Predictions of a model fitted to DFT (not simulated directly)

At the ML-r2SCAN+U level, Fe4 O9 Y2 (C2/c, #15) (remark: without LO-TO splitting) shows an ω_max(Γ) of 738 cm-1.
According to ML-r2SCAN+U, As1 O5 W1 (P-3m1, #164) (remark: without LO-TO splitting) has an ω_max(Γ) of 1002 cm-1.
According to ML-r²SCAN, K3 O8 Ti1 (I-42m, #121) (remark: without LO-TO splitting) has an ω_max(Γ) of 966 cm-1.
According to ML-r2SCAN+U, Mn4 O9 V2 (P-3c1, #165) (remark: without LO-TO splitting) has an ω_max(Γ) of 716 cm-1.
According to ML-r²SCAN, Mg7 Pd3 (Im-3m, #229) (remark: without LO-TO splitting) has an ω_max(Γ) of 294 cm-1.
At the ML-r2SCAN+rVV10 level, ordered SbTe0.5Se1.5 (P1, #1) (remark: without LO-TO splitting) shows an ω_max(Γ) of 219 cm-1.
According to ML-r²SCAN, Ba1 Cr1 Np1 S3 (Cmcm, #63) (remark: without LO-TO splitting) has an ω_max(Γ) of 325 cm-1.
At the ML-r2SCANh level, K1 Mo1 O2 (R-3m, #166) (remark: without LO-TO splitting) shows an ω_max(Γ) of 550 cm-1.